Machine-learning estimates, not calculations

MgO in Fm-3m, La on Mg's site next to interstitial Cu by surrogate HSE → binding energy (positive if they attract) (between neutral defects) 1.82 eV